Estimated by a model fitted to DFT

compound  method  remark  W_sep [J/m²]
R-3m CuFeO2(01-12) with a Fm-3m Ir(100) overlayer  surrogate r2SCAN+rVV10  this method failed a lab check: work of separation  2.4
Pm-3m YPd3(111) with a R-3m B13C2(01-12) overlayer  surrogate r2SCAN+rVV10  -  3.6
R-3c TeO3(01-12) with a Pnma NiGe(001) overlayer  surrogate r2SCAN+rVV10  this method failed a lab check: work of separation  2.8
P4/mmm TaRu(110) with a P63/mmc CuS(0001) overlayer  surrogate r2SCAN+rVV10  -  3
Fd-3m ScNi2(110) with a P63/mmc Mg(10-10) overlayer  surrogate r2SCAN+rVV10  -  2.7
I-42d ZnSnP2(110) on I-42d MgSiAs2(110)  surrogate r2SCAN+rVV10  -  1
F-43m ZnS(110) with a P-43m Cu3VS4(110) overlayer  surrogate r2SCAN+rVV10  -  0.9
I4/mcm Pt3Ge(112) on I4/mmm TiAl3(112)  surrogate r2SCAN+rVV10  -  4
Pnma BaCu2Se2(100) with a P-3m1 La2O2S(0001) overlayer  surrogate r2SCAN+rVV10  -  1.1
I4/mmm Pt2Si(112) with a P63/mmc Ti3Al(20-21) overlayer  surrogate r2SCAN+rVV10  -  4.1
Fm-3m TaN(100) with a Pm-3m HoTl(100) overlayer  surrogate r2SCAN+rVV10  -  2.4
Pm-3m Ca3PN(100) with an I4/mmm WSi2(001) overlayer  surrogate r2SCAN+rVV10  this method failed a lab check: work of separation  2.3
Fe(110) on BaWO4(101) (scheelite structure)  surrogate r2SCAN+rVV10  this method failed a lab check: a work of adhesion's change between two substrates  0.6
Im-3m W(110) with a Pm-3m Ni3Si(100) overlayer  surrogate r2SCAN+rVV10  -  5.6
P4/mmm FePt(101) on I-42d CuInSe2(101)  surrogate r2SCAN+rVV10  this method failed a lab check: work of separation  1.6
Fd-3m CoAl2O4(111) with a Fm-3m Al(111) overlayer  surrogate r2SCAN+rVV10  this method failed a lab check: work of separation  1.5